## HfOsIrAl (space group F-43m)
ML-r²SCAN results
largest gap in the vibrational density of states (VDOS): 40 cm-1

## Ag4Hg2AsPSe2S6 (space group P-1)
ML-r²SCAN+rVV10 results
largest gap in the vibrational density of states (VDOS): 87 cm-1

## BaSrHfCu3O7 (space group P42/nnm)
ML-r²SCAN+U results
largest gap in the vibrational density of states (VDOS): 6 cm-1

## AgRuSO6 (space group P-31c)
ML-r²SCAN results
largest gap in the vibrational density of states (VDOS): 66 cm-1